Machine-learning estimates, not calculations

[ML-estimated r2SCAN+rVV10] NbGa3(101) covered by Ti(10-11): W_sep = 3.84 J m-2
[ML-estimated r2SCAN+rVV10] SrPd2(100) covered by ScPt(111): W_sep = 2.49 J m-2